tetragonal SrAu2O4(110)/tetragonal barium peroxide (001) heterojunction | ML-r²SCAN+rVV10 with HSE06 band edges | band offset CBM(SrAu2O4) − CBM(BaO2) -0.94 eV
Fm-3m Mg2Ge(111) on R-3m Ba3As2O8(0001) | ML-r²SCAN+rVV10 with HSE06 band edges | band offset CBM(Mg2Ge) − CBM(Ba3As2O8) -0.70 eV
cubic boron phosphide (111)B/orthorhombic calcium orthostannate (101) heterojunction | ML-r²SCAN+rVV10 with HSE06 band edges | band offset CBM(BP) − CBM(Ca2SnO4) 0.43 eV
rhombohedral copper indium oxide (11-20)/monoclinic scandium niobate (110) heterojunction | ML-r²SCAN+rVV10 with HSE06 band edges | band offset CBM(CuInO2) − CBM(ScNbO4) -1.08 eV
monoclinic zirconia(110)/cubic calcium oxide (100) heterojunction | ML-r²SCAN+rVV10 with HSE06 band edges | band offset CBM(ZrO2) − CBM(CaO) -0.51 eV
4H SiC(0001)B on Cmc21 K2S3(110) | ML-r²SCAN+rVV10 with HSE06 band edges | band offset CBM(SiC) − CBM(K2S3) 0.17 eV
hexagonal copper aluminum oxide (10-10)/tetragonal CaGeN2(001) heterojunction | ML-r²SCAN+rVV10 with HSE06 band edges | band offset CBM(CuAlO2) − CBM(CaGeN2) -0.48 eV
orthorhombic palladium disulfide (001)/tetragonal silver aluminum sulfide (101) heterojunction | ML-r²SCAN+rVV10 with HSE06 band edges | band offset CBM(PdS2) − CBM(AgAlS2) -1.44 eV
trigonal gallium phosphate (0001)/hexagonal gallium(II) sulfide (0001) heterojunction | ML-r²SCAN+rVV10 with HSE06 band edges | band offset CBM(GaPO4) − CBM(GaS) 2.47 eV
P42/mnm SnO2(100) on P63/m Si3N4(10-10), fit 2 | ML-r²SCAN+rVV10 with HSE06 band edges | band offset CBM(SnO2) − CBM(Si3N4) -4.70 eV
monoclinic hafnium trisulfide (001)/trigonal hafnium disulfide (0001) heterojunction | ML-r²SCAN+rVV10 with HSE06 band edges | band offset CBM(HfS3) − CBM(HfS2) 0.38 eV
Fm-3m ZrO2(111) on Pmc21 ScAlN2(100) [wurtzite (11-20)] | ML-r²SCAN+rVV10 with HSE06 band edges | band offset CBM(ZrO2) − CBM(ScAlN2) -0.88 eV
tetragonal K2HgO2(001)/tetragonal tin dioxide (110) heterojunction | ML-r²SCAN+rVV10 with HSE06 band edges | band offset CBM(K2HgO2) − CBM(SnO2) 3.17 eV
P-62m CaAgP(10-10) on Fm-3m PbS(100) | ML-r²SCAN+rVV10 with HSE06 band edges | band offset CBM(CaAgP) − CBM(PbS) 0.55 eV
P42/mnm MgSb2O6(001) on P42/mnm SnO2(100) | ML-r²SCAN+rVV10 with HSE06 band edges | band offset CBM(MgSb2O6) − CBM(SnO2) 0.73 eV
hafnium oxide (100) (Pca21)/cubic cesium lead chloride (110) heterojunction | ML-r²SCAN+rVV10 with HSE06 band edges | band offset CBM(HfO2) − CBM(CsPbCl3) 1.81 eV